ML estimates for known or invented materials (not simulated directly).

CaTl2O4 in Fd-3m, cubic by ML-r2SCAN+U → elastic constant C11 134 GPa
AsTi3N2 in P63/mmc, hexagonal by ML-r2SCAN → elastic constant C11 339 GPa
LiInRh4Se8 in F-43m, cubic by ML-r2SCAN → elastic constant C11 115 GPa
La3Ga5 in Pnma, orthorhombic by ML-r2SCAN → elastic constant C11 102 GPa
GeF4 in I41/amd, tetragonal by ML-r2SCAN → elastic constant C11 115 GPa
La6Pd3Pt2Rh11 in P4mm by ML-r2SCAN → elastic constant C11 209 GPa
La2Ni3CoGe4 in P-4m2 by ML-r2SCAN → elastic constant C11 208 GPa
Ca6Te5Se in C2/m, monoclinic by ML-r2SCAN+rVV10 → elastic constant C11 80 GPa